ML estimates for possibly hypothetical materials.

Calculations on Ni5Ag2Au2 intermetallic in P-1, no. 2 with ML-DFT (r2SCAN) yield a least unscreened plasma energy over polarisations of 4.4 eV.
With ML-DFT (r2SCAN), we obtain for SrPtAuIn2 intermetallic in P4/nmm, no. 129 a least unscreened plasma energy over polarisations of 3.8 eV.
Calculations on PtIrNi4Al5Nb in Cmmm, no. 65 with ML-DFT (r2SCAN) yield a least unscreened plasma energy over polarisations of 3.5 eV.
Calculations on CuSn3 intermetallic in P4/nmm, no. 129 with ML-DFT (r2SCAN) yield a least unscreened plasma energy over polarisations of 7.1 eV.
Calculations on Zr2MnAl3 intermetallic in P6_3/mmc, no. 194 with ML-DFT (r2SCAN) yield a least unscreened plasma energy over polarisations of 1.7 eV.
Calculations on Y6BS5 in C2/m, no. 12 with ML-DFT (r2SCAN) yield a least unscreened plasma energy over polarisations of 4.3 eV.
Calculations on Zr6Al4Ag3Hg3 in I-4 with ML-DFT (r2SCAN) yield a least unscreened plasma energy over polarisations of 1.5 eV.
With ML-DFT (r2SCAN), we obtain for Si2Sn2Bi6Rh7 in P-31m, no. 162 a least unscreened plasma energy over polarisations of 2.5 eV.
Calculations on Cu2NiPd intermetallic in I4/mmm, no. 139 with ML-DFT (r2SCAN) yield a least unscreened plasma energy over polarisations of 5.0 eV.
With ML-DFT (r2SCAN), we obtain for Y3NiMg2 intermetallic in P2_1/m, no. 11 a least unscreened plasma energy over polarisations of 2.2 eV.
Calculations on ZrPd3In2 intermetallic in P-3m1, no. 164 with ML-DFT (r2SCAN) yield a least unscreened plasma energy over polarisations of 3.3 eV.
Calculations on PtSn3CuZn4La2 in Cmmm, no. 65 with ML-DFT (r2SCAN) yield a least unscreened plasma energy over polarisations of 3.0 eV.
Calculations on Ir3Ca2Al2 intermetallic in R-3m, no. 166 with ML-DFT (r2SCAN) yield a least unscreened plasma energy over polarisations of 2.4 eV.
Calculations on In2Co2NiPt3 in P4/mmm with ML-DFT (r2SCAN) yield a least unscreened plasma energy over polarisations of 4.2 eV.
Calculations on In2RhZn6 intermetallic in P4_2/mnm, no. 136 with ML-DFT (r2SCAN) yield a least unscreened plasma energy over polarisations of 5.2 eV.
With ML-DFT (r2SCAN), we obtain for Ti3PtZn3 in C2/m a least unscreened plasma energy over polarisations of 1.9 eV.
Calculations on CoSc6Po2 in P-3, no. 147 with ML-DFT (r2SCAN) yield a least unscreened plasma energy over polarisations of 1.4 eV.
Calculations on Ba2MgIr3Sb4 in P-4m2 with ML-DFT (r2SCAN) yield a least unscreened plasma energy over polarisations of 2.6 eV.
With ML-DFT (r2SCAN), we obtain for Ti3AuZn2 in P4/mmm a least unscreened plasma energy over polarisations of 3.1 eV.
Calculations on Ba4Zr12TePt3N8 in R-3m, no. 166 with ML-DFT (r2SCAN) yield a least unscreened plasma energy over polarisations of 1.2 eV.
Calculations on Rh3Pt2Pd10Al5Sc20 in Pmmm, no. 47 with ML-DFT (r2SCAN) yield a least unscreened plasma energy over polarisations of 2.6 eV.
Calculations on NbIr4Al5 intermetallic in P4/mmm, no. 123 with ML-DFT (r2SCAN) yield a least unscreened plasma energy over polarisations of 3.8 eV.
Calculations on Y3Ni7 intermetallic in Cmmm, no. 65 with ML-r2SCAN+rVV10 yield a least unscreened plasma energy over polarisations of 2.2 eV.
Calculations on BaSi2 (barium silicide) in I4_1/amd, no. 141 with ML-DFT (r2SCAN) yield a least unscreened plasma energy over polarisations of 2.5 eV.
With ML-DFT (r2SCAN), we obtain for La3Y2Sc20Co30 intermetallic in P-6m2, no. 187 a least unscreened plasma energy over polarisations of 1.4 eV.
Calculations on VCuC2 (vanadium copper carbide) in P4/mmm, no. 123 with ML-DFT (r2SCAN) yield a least unscreened plasma energy over polarisations of 3.1 eV.
With ML-DFT (r2SCAN), we obtain for K3CaB2O6 in P-3m1, no. 164 a least unscreened plasma energy over polarisations of 0.3 eV.
With ML-DFT (r2SCAN), we obtain for ScSi2IrPt in P4/nmm, no. 129 a least unscreened plasma energy over polarisations of 3.1 eV.
With ML-DFT (r2SCAN), we obtain for La2Ag2Ga intermetallic in C2/m, no. 12 a least unscreened plasma energy over polarisations of 2.1 eV.
With ML-DFT (r2SCAN), we obtain for CrCu6Ni2Ir13Au6 in Immm a least unscreened plasma energy over polarisations of 2.8 eV.
Calculations on SrPdGa3 intermetallic in P2/m, no. 10 with ML-DFT (r2SCAN) yield a least unscreened plasma energy over polarisations of 3.4 eV.
With ML-DFT (r2SCAN), we obtain for Mg4Pd5Zn intermetallic in P4/mmm, no. 123 a least unscreened plasma energy over polarisations of 6.0 eV.